According to ML-r2SCAN+rVV10, amorphous Zn67Ga15B9P9 oxide (remark: a learned potential made the glass) has an energy of formation from the elements of -1.88 eV/atom.

According to ML-DFT (r2SCAN), Y5Tl2Ag3Se5O5 in P21/m has an estimated band-gap energy of 1.55 eV.

At the ML-r2SCAN+rVV10 level, 4H SiC(0001)A on P42/mnm IrO2(101) (remark: this method failed a lab check) shows a work of separation (WoS) of 4.91 J/m².

According to ML-DFT (r2SCAN), Tl$_{2}$CaB$_{4}$O$_{10}$ in P2$_{1}$/c has a ΔE$_{f}$ of -2.18 eV/atom.

According to ML-DFT (r2SCAN), Be$_{2}$B$_{4}$C$_{5}$ in I$\bar{4}$m2 has a ħω_p of 4.06 eV.

According to ML-r2SCAN+rVV10, monolayer α-In2Se3 (tetrahedral In down) on As(0001) has an unrelaxed work of separation W$_{sep}$ of 0.23 J/m².

According to ML-r2SCAN+rVV10 with HSE06 band edges, the hafnium nitride (100)–1L hafnium disulfide interface (remark: this method failed a lab check) has a Schottky barrier Φ$_{n}$ of 0.22 eV.

At the ML-r2SCAN+rVV10 level, a (20$\bar{1}$)-oriented ZnSeO$_{3}$·H$_{2}$O surface in P2$_{1}$/c shows a γ$_{surf}$ of 0.44 J/m².

According to ML-r2SCAN with HSE06 band edges, TaB on Ge(001) (remark: this method failed a lab check) has a Schottky barrier Φ$_{n}$ of 0.61 eV.

At the ML-DFT (r2SCAN) level, a (001)-oriented LaB$_{3}$N surface in I4/mmm shows a γ$_{surf}$ of 1.45 J/m².

According to ML-DFT (r2SCAN), the interchange of one Pb atom and one Si atom in PbSiS₄ in I4̄ (charge: 0) has an energy required to interchange two atoms on nearby lattice sites of 2.00 eV.

According to ML-r2SCAN+rVV10, a-H-Zr-B (30 at.% Zr and 16 at.% B, balance H, 1.384 g/cm3) (remark: a learned potential made the glass) has an energy of formation from the elements of -0.55 eV/atom.

According to ML-r2SCAN+rVV10 with HSE06 band edges, the vanadium nitride (100)–1L zirconium nitride chloride interface (remark: this method failed a lab check) has a Schottky barrier Φ$_{n}$ of 0.09 eV.

At the ML-DFT (r2SCAN) level, La$_{4}$BiCoAu$_{2}$ in R$\bar{3}$m shows a ΔE$_{f}$ of -0.66 eV/atom.

At the ML-r2SCAN+U and HSE06 level, SV$_{2}$(PO$_{4}$)$_{2}$F$_{2}$ in P1 shows a clamped-ion dielectric permittivity ε(∞) of 3.13.

At the ML-DFT (r2SCAN) level, Li$_{4}$O(O$_{2}$) in Pnma shows a G-modulus of 46.6 GPa.